# Output of a DFT surrogate

amorphous Si<sub>0.69</sub>P<sub>0.31</sub>O<sub>2.155</sub> by ML-r2SCAN+rVV10 (remark: a learned potential made the glass) → formation energy -2.72 eV/atom